{"compound": "tetragonal WO3(001) deposited on hexagonal MoSe2(0001)", "method": "ML-r²SCAN+rVV10 with HSE06 band edges", "electron barrier from MoSe2 into WO3 [eV]": -1.91}